Surrogate-model predictions

formula; method; remark; work of separation [J m-2]
I41/amd Sn(101) on Fm-3m ThN(111); ML-predicted r2SCAN+rVV10; -; 2.6
Pm-3m SrMg(100) on P4/nmm LaCuOSe(102); ML-predicted r2SCAN+rVV10; this method failed a lab check: work of separation; 1.2